Estimates for ideal, clean interfaces

Pm-3m YAg(100) on I4/mmm Mn2Au(001) | ML-estimated r2SCAN+rVV10 | separation work: 2.81 J/m^2
CuZn (110) on top of SrO (110) | ML-estimated r2SCAN+rVV10 (remark: this method failed a lab check: a work of adhesion's change between two substrates) | ideal work of separation (W_sep): 1.32 J/m^2
film of fcc Co (110) on PdGa (110) | ML-estimated r2SCAN+rVV10 | separation work: 3.61 J/m^2
film of Bi2Ir2O7 (100) on K2Se3 (010) | ML-estimated r2SCAN+rVV10 (remark: this method failed a lab check: work of separation) | separation work: 1.18 J/m^2